Estimates from a network trained on simulations for known or invented materials (not first-principles results).

ZnGa3AsTe4 (P1) by ML-r²SCAN and r²SCAN+rVV10 -> static k value 12.0
Zn2FeCoO4 (Cm) by ML-r²SCAN+U and HSE06 -> static k value 9.9
Y$_{2}$CaO$_{4}$ (Imma, #74) by ML-r²SCAN and r²SCAN+rVV10 -> static k value 13.3
Cu$_{8}$RbCs$_{7}$I$_{21}$Br$_{3}$ (C2/m, #12) by ML-r²SCAN and r²SCAN+rVV10 -> static k value 9.1
TaDy$_{3}$O$_{7}$ (P-1, #2) by ML-DFT (r2SCAN) -> static k value 28.7
RbK2GeF8 (P2/m) by ML-PBEsol+U -> static k value 6.32
Cu$_{9}$Ge$_{4}$P$_{3}$S$_{18}$ (C2, #5) by ML-HSE06+D3 -> static k value 9.5
ZnRa$_{14}$Ba$_{21}$O$_{36}$ (P1, #1) by ML-r²SCAN+U and HSE06 -> static k value 38.1